compound & space group & case & functional & remark & result \\
\hline
GaTi$_{15}$O$_{32}$(111) surface & C2 & - & ML-r2SCAN & - & electron work function 6.63 eV \\
Fe$_{4}$Si$_{2}$O$_{7}$(OH)$_{2}$·H$_{2}$O & Imm2 & - & ML-r2SCAN & - & ε(0) 7.4 \\
Tl$_{2}$GaNpCl$_{6}$ & R3 & - & ML-r²SCAN+rVV10 & - & m$_{e}$* 16.0 mₑ \\
InAs/In$_{0.9375}$Al$_{0.0625}$As$_{0.5625}$Sb$_{0.4375}$ interface, pseudomorphic on In$_{0.25}$Al$_{0.75}$As(001) & - & - & ML-HSE06 with spin–orbit coupling & this method failed a lab check & E$_{c}$(In$_{0.9375}$Al$_{0.0625}$As$_{0.5625}$Sb$_{0.4375}$) - E$_{c}$(InAs) 0.35 eV \\
Pu$_{2}$S(10$\bar{1}$1) surface & P6$_{3}$/mmc & - & ML-r2SCAN & - & surface energy γ 1.05 J/m^2 \\
Lu$_{2}$Ni$_{2}$Te & P4/mbm & - & ML-r2SCAN & - & formation energy -0.68 eV per atom \\
CaNiCo$_{2}$O$_{6}$ & Cm & - & ML-r2SCAN & - & high-frequency relative permittivity 7.74 \\
Cs2K5O2Br3 & P2 & - & ML-r²SCAN+rVV10 & - & m$_{e}$* 0.41 mₑ \\
K$_{2}$RuO$_{4}$(010) surface & Pnma & - & ML-r2SCAN & - & ionization energy 4.45 eV \\
SiC & F$\bar{4}$3m & carbon-on-silicon antisite defect (CSi), under the most favorable growth conditions for the defect & ML-r²SCAN with HSE06 band edges & further charges may be stable & formation energy with the Fermi level at midgap 3.29 eV \\
LaZnAsPdO$_{6}$ & I4/mmm & - & ML-r2SCAN & - & m$_{e}$* 0.97 mₑ \\
KNbF6 & Fm-3m & - & ML-r2SCAN & - & m$_{h}$* 20.3 mₑ \\
Cu$_{2}$YBSe$_{4}$(102) surface & I$\bar{4}$2m & - & ML-r²SCAN+rVV10 & - & ionization energy 5.00 eV \\
Ba$_{5}$AgP(100) surface & P2$_{1}$/m & - & ML-r2SCAN & - & surface energy γ 0.30 J/m^2 \\
Tl(0001) contact to monolayer BiOCl & - & - & ML-r²SCAN+rVV10 with HSE06 band edges & this method failed a lab check & E$_{c}$ − E$_{F}$ at the interface -0.42 eV \\
Mg & Im-3m & dilute Fe solute & ML-r2SCAN & - & ΔH$_{sol}$ (elemental solute reference) 0.98 eV \\
a-Ga$_{18.6}$Zn$_{14.4}$Si$_{8.2}$O$_{58.8}$ & - & - & ML-r²SCAN+rVV10 & a learned potential made the glass & formation energy per atom -2.11 eV per atom \\
amorphous Ba0.7Mg0.3O1 on monolayer WSe2 & - & - & ML-r²SCAN with hybrid band edges & a learned potential made the glass; this method failed a lab check & electron injection barrier 2.65 eV \\
Cu$_{3}$GaO$_{3}$(011) surface & P$\bar{1}$ & - & ML-r²SCAN+rVV10 & - & surface energy γ 0.87 J/m^2 \\
TaCoNiB2 & C2/c & - & ML-r2SCAN & - & estimated energy band gap 0.00 eV \\
Zr3O7 & Pmmn & - & ML-HSE06 & - & high-frequency relative permittivity 4.46 \\
AlGaAs (Al fraction 0.25)/In$_{0.3125}$Ga$_{0.6875}$As$_{0.8125}$P$_{0.1875}$ interface, pseudomorphic on GaAs(001) & - & - & ML-HSE06 with spin–orbit coupling & this method failed a lab check & E$_{v}$(Al$_{0.25}$Ga$_{0.75}$As) - E$_{v}$(In$_{0.3125}$Ga$_{0.6875}$As$_{0.8125}$P$_{0.1875}$) -0.17 eV \\
α-BaSn(PO$_{4}$)$_{2}$ & - & chlorine-on-oxygen substitution (ClO), under the most favorable growth conditions for the defect & ML-r²SCAN with HSE06 band edges & further charges may be stable & formation energy with the Fermi level at midgap 1.17 eV \\
RbIO$_{2}$F$_{2}$(010) surface & Pca2$_{1}$ & - & ML-r2SCAN & - & ionization energy 7.49 eV \\
hexagonal MnTe(10$\bar{1}$2) with a cubic TiRu(100) overlayer & - & - & ML-r²SCAN+rVV10 & this method failed a lab check & interface separation energy 2.71 J/m^2 \\
Sr5Ge3 on 3C-SiC(001) & - & - & ML-r²SCAN with HSE06 band edges & this method failed a lab check & E$_{c}$ − E$_{F}$ at the interface 0.52 eV \\
O$_{9}$H$_{5}$N$_{3}$ & Fddd & sulfur-on-nitrogen substitution (SN) & ML-r²SCAN+rVV10 with HSE06 band edges & further charges may be stable & (0/+1) charge transition level above the VBM 2.48 eV \\
cubic GaP(110) with a cubic GaSb(110) overlayer & - & - & ML-r²SCAN+rVV10 & this method failed a lab check & interface separation energy 0.81 J/m^2 \\
Li$_{2}$InAuSe$_{2}$S$_{4}$ & P1 & - & ML-r2SCAN & - & high-frequency relative permittivity 6.19 \\
Cs$_{2}$K$_{2}$Cu$_{3}$F$_{10}$ & P1 & - & ML-r2SCAN & - & m$_{e}$* 7.0 mₑ \\
amorphous SiO$_{2}$/HfO$_{2}$ interface modified by an oxide layer of 75 at.% Po and 25 at.% Li on a cation basis & - & - & ML-r2SCAN & a learned potential made the glass; this method failed a lab check; the HfO2 is largely crystalline & threshold voltage shift ΔV$_{th}$ -0.943 V \\
Y$_{3}$Au$_{2}$ contact to O-terminated diamond(111) & - & - & ML-r²SCAN with HSE06 band edges & this method failed a lab check & E$_{c}$ − E$_{F}$ at the interface 4.28 eV \\